Output of a DFT surrogate for real and hypothetical materials.

ML-r²SCAN run on CdSnO3 [R3c], (11-20) surface finished: valence band maximum below the vacuum level = 6.91 eV
ML-r²SCAN run on Au2ZnLi2Rb4F12 [P-1] (remark: without LO-TO splitting) finished: highest Γ-point phonon frequency = 554 cm-1
ML-r²SCAN run on Ni8Fe(631) surface [I4/mmm] finished: surface energy σ = 2.51 J m⁻²
ML-r2SCAN+D3 run on melt-quenched amorphous Te68Ge25Sb7 (remark: a learned potential made the glass) finished: ΔEf = 0.06 eV/atom
ML-r2SCAN+rVV10 run on SiGeAs2Se6 [P-3m1] finished: effective mass of electrons = 0.223 m_0
ML-r2SCAN with HSE06 band edges run on barium magnesium fluoride (BaMgF4) [Cmc2_1], sulfur replacing fluorine (S_{F}) (remark: further charges may be stable) finished: transition level ε(0/1−) measured from the VBM = 4.49 eV
ML-r2SCAN+rVV10 run on amorphous As31Ga10Se59 (remark: a learned potential made the glass) finished: mass density (ρ) = 4.50 g/cm³
ML-r2SCAN0 run on NaVP3O9·3H2O [P-1] finished: ΔHf = -2.01 eV/atom
ML-r2SCAN+rVV10 run on Rh (001) coating on SrF2 (110) (fluorite structure) (remark: this method failed a lab check) finished: interface separation energy = 0.64 J m⁻²
ML-r²SCAN run on ZnBaY [P-62m], pair of Ba_Zn and Zn_Ba antisite defects, charge: 0 finished: total energy change on exchanging the positions of two nearby atoms = 1.63 eV
ML-r2SCAN+rVV10 run on Fm-3m Al(110) on Fm-3m Co2FeGa(110), fit 2 (remark: this method failed a lab check) finished: work of separation per unit area = 3.41 J m⁻²
ML-RPBE run on CuPtSr2N(103) surface [P4/mmm] finished: RPBE adsorption energy of OH = -1.42 eV
ML-r2SCAN+rVV10 run on melt-quenched amorphous P2O5-HfO2 (molar ratio 49.3:50.7) (remark: a learned potential made the glass) finished: tensile modulus = 66 GPa
ML-r²SCAN run on YPtSr(100) surface [Pnma] finished: surface energy σ = 0.72 J m⁻²
ML-HSE06 + SOC run on InAs/In0.3125Al0.6875As0.1875Sb0.8125 on InAs(001) (remark: this method failed a lab check) finished: VBM of the first layer relative to the second layer = -0.33 eV
ML-r²SCAN run on Au2CaGe2 [I4/mmm], neutral calcium vacancy (V_{Ca}), Ca-rich finished: formation energy E_f = 3.26 eV
ML-r2SCAN+rVV10 run on KBa2SnPH2(CN2) [P3m1] finished: predicted energy band gap = 1.62 eV
ML-r²SCAN run on RhIr/a-HfSiO4 gate stack (remark: a learned potential made the glass; this method failed a lab check) finished: effective metal work function = 5.02 eV
ML-r2SCAN with HSE06 band edges run on Sr2Al6O11 [Pnnm], La on Sr's site, in the growth that favours it most (remark: further charges may be stable) finished: formation energy ΔEf with the Fermi level at the center of the bandgap = -0.87 eV
ML-r2SCAN on a learned potential's paths run on Zr14Ge6C3 [P-3m1], Zr migration by the vacancy mechanism, path: the easiest finished: Em = 1.94 eV
ML-r²SCAN run on trifluorosulfonium tetrafluoroborate ((SF3)(BF4)) [R3m], (10-14)-oriented surface finished: valence band maximum below the vacuum level = 9.01 eV
ML-r2SCAN+rVV10 with HSE06 band edges run on P63/mmc Zn(0001) on P42/m La2Pd2O5(110) (remark: this method failed a lab check) finished: Schottky barrier Φn = 0.79 eV
an ML model of the study of adsorption in HSE06+D4 (starting from r2SCAN's structures) run on monoclinic zinc tungstate(010) surface finished: HSE06-D4 adsorption energy of CO = -0.43 eV
ML-r²SCAN run on TaNbO5 [P21/c], (001) surface, from the bulk band edges finished: valence band maximum below the vacuum level = 8.92 eV